Surrogate-model predictions for possibly hypothetical materials (not simulated directly).

monolayer WSi2N4 in contact with RuO2(110)
functional: ML-r2SCAN+rVV10 with HSE06 band edges
remark: this method failed a lab check
φBn: 2.06 eV

BaFeSi (Cmce)
functional: ML-GGA-PBEsol
K0: 47.6 GPa

Si0.44Li0.34B0.22O1.38 glass
functional: ML-r2SCAN with HSE06's shift
remark: a learned potential made the glass; this method failed a lab check
estimated E_Tauc: 7.03 eV

AlxGa1−xAs (x = 0.25)/InxAl1−xP (x = 0.1875) interface grown on GaP(001)
functional: ML-HSE06+SOC
remark: this method failed a lab check
valence band offset ΔEv (positive if lower in In0.1875Al0.8125P): 0.95 eV

Rh(001)–LiGaO2(010) (β-NaFeO2 structure) interface
functional: ML-r2SCAN+rVV10 with HSE06 band edges
φBn: 1.86 eV

HfPdS6V2 (R3m)
functional: ML-r²SCAN
K0: 62 GPa

In39Sn16As6Te39 glass (at.%)
functional: ML-r2SCAN+rVV10
remark: a learned potential made the glass
formation energy per atom (E_form): -0.18 eV/atom

Be3Y on amorphous HfO2
functional: ML-r²SCAN
remark: a learned potential made the glass; this method failed a lab check
WF_eff: 3.32 eV

AgSbS (Pnma), (100) surface
functional: ML-r²SCAN
surface formation energy: 0.24 J/m^2

KSrP3O9 (P-1)
functional: ML-r²SCAN
me*: 0.53 m0

C8H8B2F4 (P21/c), (10-1) surface, from the bulk band edges
functional: ML-HSE
ionisation energy: 6.86 eV

P4/nmm AcOBr(001) on Fm-3m RbI(100), fit 2
functional: ML-r2SCAN+rVV10
remark: this method failed a lab check
W_sep: 0.20 J/m^2